Surrogate-model predictions

## InBi(001) on top of Lu₂Si₂O₇(010)
ML-predicted r2SCAN+rVV10 results
remark: this method failed a lab check: work of separation
interface separation energy: 0.52 J m-2